ML estimates for real and hypothetical materials (not simulated directly).

crystal; space group; theory; V/N [Å³/atom]
monoclinic SnMn2(PO4)2; No. 12; ML-r2SCAN+U; 12